Estimates for ideal, clean interfaces

## Nb₂Se (001)/VNi₃ (001)
ML-r2SCAN+rVV10 results
work of separation: 2.57 J/m²

## CoSi₂ (111)/ZrS₂ (0001)
ML-r2SCAN+rVV10 results
remark: this method failed a lab check: work of separation
work of separation: 0.62 J/m²

## R-3c NaNO3(10-11) on P63/mmc CuAlO2(11-20)
ML-r2SCAN+rVV10 results
work of separation: 0.49 J/m²

## TbZn (110)/PrMg₂ (110)
ML-r2SCAN+rVV10 results
work of separation: 2.29 J/m²

## LaZn (111)/Ti (0001)
ML-r2SCAN+rVV10 results
work of separation: 2.74 J/m²

## Os (101̄1)/Co₂FeSi (100)
ML-r2SCAN+rVV10 results
work of separation: 5.41 J/m²

## Li (110) deposited on KCl (110)
ML-r2SCAN+rVV10 results
remark: this method failed a lab check: a work of adhesion's change between two substrates
work of separation: 0.43 J/m²

## Cmcm NiB(010) on Fm-3m Yb(100)
ML-r2SCAN+rVV10 results
work of separation: 2.6 J/m²

## RbAlF₄ (100)/AlN (101̄0)
ML-r2SCAN+rVV10 results
work of separation: 1.24 J/m²

## Pm-3m YPt3(100) on I-42d ZnSnAs2(110)
ML-r2SCAN+rVV10 results
remark: this method failed a lab check: work of separation
work of separation: 2.67 J/m²

## Pm-3n V3Si(110) on Fm-3m NaF(100)
ML-r2SCAN+rVV10 results
remark: this method failed a lab check: work of separation
work of separation: 0.84 J/m²

## β-Co (110)/MnPt (110)
ML-r2SCAN+rVV10 results
work of separation: 4 J/m²

## MoB (001)/Ti₃SiC₂ (101̄2)
ML-r2SCAN+rVV10 results
work of separation: 4.31 J/m²

## hexagonal Co (0001)/K₂Te (110)
ML-r2SCAN+rVV10 results
remark: this method failed a lab check: work of separation
work of separation: 0.86 J/m²

## PdHg (101)/cubic CuI (100)
ML-r2SCAN+rVV10 results
remark: this method failed a lab check: work of separation
work of separation: 0.69 J/m²

## BaAg₅ (112̄1)/TaAs (001)
ML-r2SCAN+rVV10 results
work of separation: 2.13 J/m²

## P6/mmm LaGa2(10-12) on P63/mcm Mn5Ge3(10-10)
ML-r2SCAN+rVV10 results
work of separation: 2.08 J/m²

## Ti₃O (0001)/Sm₂O₂S (0001)
ML-r2SCAN+rVV10 results
remark: this method failed a lab check: work of separation
work of separation: 2.9 J/m²

## MgSe₂ (100)/Y₂Si₂O₇ (010)
ML-r2SCAN+rVV10 results
work of separation: 0.68 J/m²

## K₂PtCl₆ (100)/BaS₃ (001)
ML-r2SCAN+rVV10 results
work of separation: 0.28 J/m²

## FeNi₃ (110)/Ti₃Ge (110)
ML-r2SCAN+rVV10 results
work of separation: 4.35 J/m²

## NdAlO₃ (112̄0)/cubic GaN (110)
ML-r2SCAN+rVV10 results
work of separation: 2.13 J/m²

## Ti₆Ge₅ (011)/Pd₂Si (101̄0)
ML-r2SCAN+rVV10 results
work of separation: 3.46 J/m²

## Rb₂PbCl₆ (110)/GeS (001)
ML-r2SCAN+rVV10 results
work of separation: 0.3 J/m²